These notes report only estimates from a machine-learned model of what the named methods would give, not calculations or measurements. Some random noise has been added.

We report the estimated r2SCAN+rVV10 relaxed film-substrate work of separation for the interface between W(110) and Ta₂B(101) containing carbon at 5.7 atoms per nm² (remark: this method has passed no lab check, and failed one on pairs that react) as 5.0 J/m².
In the estimated r²SCAN description of substitutional germanium at the boundary between Si(111) and a film of Pd (remark: an idealized interface), the solute segregation energy (energy with the dopant at its preferred interface site less that with it in the semiconductor) is 0.6 eV.
Estimated r2SCAN+rVV10 puts the relaxed work of adhesion for a layer of Sr(001) on a substrate of ZrC(001) with hydrogen impurities at 1.0e15 cm⁻² sandwiched between them (remark: this method has passed no lab check, and failed one on pairs that react) at 1.1 J/m².
Based on estimated r²SCAN, the segregation energy per dopant atom for the BaGe/Si(111) heterointerface hosting a single tantalum interstitial (remark: an idealized interface) is estimated at -0.63 eV.
The short answer is that the estimated HSE association energy (energy cost of separating the pair) for neutral defects for the Hf–Ca complex (Hfᵢ–Ca_B) in zinc blende boron arsenide is 3.4 eV.
Applied to Br on Si's site next to Sb on Ge's site in zinc-blende SiGe (F-43m, an ordered alloy), estimated HSE gives the binding energy (> 0 is attractive) for neutral pair from neutral constituents as 1.1 eV.
For the relaxed film-substrate work of separation of Tl(0001) on B-terminated TaB₂(0001) with a sheet density of 1.3e15 carbon atoms per cm² trapped beneath the film (remark: not checked against measurements), estimated r²SCAN yields 0.2 J/m².
